tetragonal TiTa2FeCoGeC3 [#99] by ML-r2SCAN -> shear modulus μ 137 GPa
CoSi2 deposited on β-Ga2O3(-201) by ML-r2SCAN with HSE06 band edges (remark: this method failed a lab check) -> Schottky barrier height for electrons -0.11 eV
Ca3Y3Ni16SnGe [P-6m2] by ML-r2SCAN -> Drude plasma energy ħΩ_p 2.50 eV
amorphous GaTeSe (atomic ratio Ga:Te:Se = 16:44:40) by ML-r2SCAN (remark: a learned potential made the glass) -> static dielectric constant 23.9
orthorhombic Ba2MnSe3 [#62] by ML-r2SCAN+rVV10 -> effective mass (holes) 3.2 mₑ
largely disordered Mg3Ba/Al2O3 gate stack, interfacial oxygen 2 nm⁻² by ML-r2SCAN (remark: a learned potential made the glass; this method failed a lab check) -> eWF 3.07 eV
(0001) rhombohedral Sc3Fe7B2 surface [#166] by ML-RPBE -> ΔE_C (RPBE) 1.24 eV
orthorhombic Cu2SnPS4F [#36] by ML-r2SCAN+rVV10 -> electron effective mass 0.71 mₑ
hexagonal YP [#187] by ML-r2SCAN -> shear modulus μ 54 GPa
trigonal ordered Hf0.75Zr0.25As [#156] by ML-r2SCAN -> estimated band gap E_g 0.00 eV
Ta2Ti2SiSb2 [I4/mmm] by ML-r2SCAN -> incompressibility 92 GPa
SrCaMgBi2 [Cmc21] by ML-r2SCAN and r2SCAN+rVV10 -> ε_∞ 10.9